Calculated results with some random noise added

Compound, Space group, System, Method, Result
indium gallium zinc oxide (InGaZnO4), P2/m, "Mg atom occupying a Zn lattice site complexed with an O interstitial, modeled as an ordered alloy", approximate HSE, transition level below conduction band (+1/0) 2.28 eV
magnesium oxide (MgO), Fm-3m, B atom occupying a Mg lattice site complexed with a Sc atom occupying a Mg lattice site, approximate HSE, transition level below conduction band (0/-1) 0.72 eV
ferroelectric orthorhombic HfO2, -, N atom occupying an O lattice site complexed with a Sc atom occupying a Hf lattice site, approximate HSE, transition level below conduction band (+3/+2) 4.27 eV
beta-Ga2O3, C2/m, Li atom occupying a Ga lattice site complexed with a N atom occupying an O lattice site, approximate HSE, transition level below conduction band (-2/-3) 0.57 eV
wurtzite GaN, P63mc, B on Ga's site next to Fe on Ga's site, approximate HSE, transition level below conduction band (0/-1) 0.97 eV
monoclinic O2Zr, P21/c, Hf atom occupying a Zr lattice site complexed with a Nb atom occupying a Zr lattice site, approximate HSE, transition level below conduction band (+1/0) 0.69 eV